{"compound": "Zn4TeS3", "space_group": "P-1", "method": "ML-r2SCAN meta-GGA", "mean lattice thermal conductivity with one isotope of each element at 300 K by the Boltzmann equation in r2SCAN [W/(m K)]": 9.6}